Formula & Method & Remark & Electron barrier height [eV] \\
\hline
W$_{2}$B/BP (110) interface & ML-r²SCAN with HSE06 band edges & this method failed a lab check & 1.22 \\
Sc$_{3}$RuC$_{4}$/Ga$_{2}$AsSb (110) interface & ML-r²SCAN with HSE06 band edges & this method failed a lab check & 0.01 \\
CuAl$_{2}$/InP (110) interface & ML-r²SCAN with HSE06 band edges & this method failed a lab check & 0.23 \\
RhSc/InGaAs$_{2}$ (001) interface & ML-r²SCAN with HSE06 band edges & this method failed a lab check & -0.28 \\
VIr$_{3}$/Cd$_{2}$SeTe (001) interface & ML-r²SCAN with HSE06 band edges & this method failed a lab check & 0.21 \\
MgGa$_{2}$/4H-SiC (000-1) interface & ML-r²SCAN with HSE06 band edges & this method failed a lab check & 1.78 \\
Cu$_{3}$Se$_{2}$/CdZnTe$_{2}$ (001) interface & ML-r²SCAN with HSE06 band edges & this method failed a lab check & 0.95 \\
ZrNi$_{2}$Ga/CdS (10-10) interface & ML-r²SCAN with HSE06 band edges & this method failed a lab check & 0.05 \\
LaGa$_{2}$/AlGaN$_{2}$ (000-1) interface & ML-r²SCAN with HSE06 band edges & this method failed a lab check & 2.10 \\
TaAl3 on Si(110), with segregated Cl & ML-r²SCAN with HSE06 band edges & this method failed a lab check & 0.35 \\
WNi4 on InGaP2(001) & ML-r²SCAN with HSE06 band edges & this method failed a lab check & 0.87 \\
Be$_{4}$B/H-terminated diamond (110) interface & ML-r²SCAN with HSE06 band edges & this method failed a lab check & 4.91 \\
YAg/Ga$_{2}$AsSb (001) interface & ML-r²SCAN with HSE06 band edges & this method failed a lab check & -0.19 \\
LaPd$_{5}$/AlGaN$_{2}$ (000-1) interface & ML-r²SCAN with HSE06 band edges & this method failed a lab check & 3.01 \\
Ti$_{5}$Si$_{3}$/AlN (0001) interface & ML-r²SCAN with HSE06 band edges & this method failed a lab check & 2.05 \\
ScPt/AlGaN$_{2}$ (0001) interface & ML-r²SCAN with HSE06 band edges & this method failed a lab check & 1.67 \\
Pd$_{2}$As/SiGe (100) interface & ML-r²SCAN with HSE06 band edges & this method failed a lab check & 0.77 \\
ScFe$_{2}$/Ge (110) interface & ML-r²SCAN with HSE06 band edges & this method failed a lab check & 0.44 \\
ZrIr$_{3}$/GaAs (110) interface & ML-r²SCAN with HSE06 band edges & this method failed a lab check & 0.51 \\
Er$_{5}$Si$_{3}$/AlGaAs$_{2}$ (110) interface & ML-r²SCAN with HSE06 band edges & this method failed a lab check; 4f levels left out & 0.67 \\
HfAl$_{3}$/6H-SiC (000-1) interface & ML-r²SCAN with HSE06 band edges & this method failed a lab check & 2.10 \\
EuSi$_{2}$/Si (100) interface, with Er segregated at the interface & ML-r²SCAN with HSE06 band edges & this method failed a lab check; 4f levels left out & 0.34 \\
Co$_{2}$P/Si (111) interface & ML-r²SCAN with HSE06 band edges & this method failed a lab check & 0.49 \\
PdCu3 on O-terminated diamond(110) & ML-r²SCAN with HSE06 band edges & this method failed a lab check & 3.36 \\